Estimated by a model fitted to DFT

{"formula": "Bi12SiO20(100)/BaSnF6(10-10)", "xc": "surrogate r2SCAN+rVV10", "work of separation W_sep [J m⁻²]": 0.54}
{"formula": "Ni(001)–ZrSiO4(101) interface", "xc": "surrogate r2SCAN+rVV10", "remark": "this method failed a lab check: a work of adhesion's change between two substrates", "work of separation W_sep [J m⁻²]": 1.53}
{"formula": "I4/mmm MoSi2(001) on R-3m Bi(0001)", "xc": "surrogate r2SCAN+rVV10", "work of separation W_sep [J m⁻²]": 0.79}
{"formula": "Ti5Si3(10-10)/Cu(100)", "xc": "surrogate r2SCAN+rVV10", "work of separation W_sep [J m⁻²]": 3.87}
{"formula": "Sr2Nb2O7(010)/tetragonal BaTiO3(100)", "xc": "surrogate r2SCAN+rVV10", "work of separation W_sep [J m⁻²]": 1.37}
{"formula": "Mo(110)/ThGe(100)", "xc": "surrogate r2SCAN+rVV10", "work of separation W_sep [J m⁻²]": 3.22}
{"formula": "tetragonal MoO2(001)/BaS(100)", "xc": "surrogate r2SCAN+rVV10", "remark": "this method failed a lab check: work of separation", "work of separation W_sep [J m⁻²]": 0.9}
{"formula": "Al(111)–WO2(100) interface", "xc": "surrogate r2SCAN+rVV10", "remark": "this method has passed no lab check, and failed one on pairs that react", "work of separation W_sep [J m⁻²]": 1.7}
{"formula": "hexagonal NbN(10-10)/InGaN2(010) [wurtzite (10-10)]", "xc": "surrogate r2SCAN+rVV10", "remark": "this method failed a lab check: work of separation", "work of separation W_sep [J m⁻²]": 1.61}
{"formula": "Li(110)/ScAl3(110)", "xc": "surrogate r2SCAN+rVV10", "work of separation W_sep [J m⁻²]": 1.66}
{"formula": "TaSe3(001)/SiO2(100) [P4_12_12]", "xc": "surrogate r2SCAN+rVV10", "remark": "this method failed a lab check: work of separation", "work of separation W_sep [J m⁻²]": 1.15}
{"formula": "F-43m SiC(100) on Fm-3m NaF(100)", "xc": "surrogate r2SCAN+rVV10", "work of separation W_sep [J m⁻²]": 1.03}
{"formula": "Hf(0001)/SrIn2P2(0001)", "xc": "surrogate r2SCAN+rVV10", "remark": "this method failed a lab check: work of separation", "work of separation W_sep [J m⁻²]": 2.56}
{"formula": "Pt(111)–NbB(111) interface", "xc": "surrogate r2SCAN+rVV10", "remark": "this method has passed no lab check, and failed one on pairs that react", "work of separation W_sep [J m⁻²]": 4.94}
{"formula": "Pm-3m ErMg(100) on Pm-3m VRh3(100)", "xc": "surrogate r2SCAN+rVV10", "work of separation W_sep [J m⁻²]": 4.33}
{"formula": "WC(10-10)/Fe3Al(100)", "xc": "surrogate r2SCAN+rVV10", "work of separation W_sep [J m⁻²]": 6.06}